# Neural-network predictions

With ML-r²SCAN+rVV10, we obtain for Na₂Se (Fdd2, No. 43) a hole mass of 2.73 m_e. With ML-r2SCAN meta-GGA, we obtain for a solid solution of palladium in aluminum at a temperature of 750 K a free energy of segregation to grain boundaries of -0.37 eV. Calculations on Y₄Ru₁₁La₄GeAs₄₈ (R3̄, No. 148) with ML-r2SCAN meta-GGA yield a formation energy of -0.62 eV per atom. Calculations on the LaOCl (001)/Na (110) interface with ML-r²SCAN+rVV10 with HSE06 band edges yield an electron barrier of 0.50 eV. With ML-r2SCAN meta-GGA, we obtain for AuPd₃Ti (P1̄, No. 2) a formation energy of -0.48 eV per atom. With ML-r²SCAN+rVV10, we obtain for amorphous C53Si47 at 2.618 g/cm³ (remark: a learned potential made the glass) a formation energy of 0.28 eV/atom. With ML-r²SCAN+rVV10, we obtain for the (010) surface of La9Sb2Ir4O8 (Cmmm) a work function of 2.88 eV. With ML-r2SCAN meta-GGA, we obtain for an InRb₃Sb₂(100) slab (Ibam, No. 72) a surface energy of 0.18 J/m².